Crystal	Symmetry	System	Method	Result
tetragonal YHfTl6	P4/mmm, No. 123	-	ML-r²SCAN	fraction of daylight transmitted by a 10-nm-thick film 20.1 %
Tl2CdGeSe4	I-42m	-	ML-r2SCAN+rVV10 shifted to the HSE06 gap	optical constant n at 589 nm 3.43
Rb4Zr2SnTe8	C2/m	-	ML-r2SCAN+rVV10	Young's modulus (Y) 24.7 GPa
orthorhombic Ba11InSb9	Iba2, No. 45	-	ML-r2SCAN+rVV10	density ρ 5.47 g/cm3
Sr4Mn6Al5Pt6	Cmcm	-	ML-r²SCAN	elastic stiffness constant C33 129 GPa
cubic ordered MgSi1.75Sn2Ge0.25	F-43m, No. 216	(111) slab	ML-r²SCAN	average surface stress (f_xx + f_yy)/2 (positive in tension) 0.82 N/m
tetragonal ordered Hg0.5Mg0.5S	I-42d, No. 122	-	ML-r²SCAN	longitudinal piezoelectric e constant maximised over direction 0.47 C/m²
trigonal Re2AlSi3	P3_112, No. 151	-	ML-r2SCAN+rVV10	DOS(E_F) 0.284 per eV per atom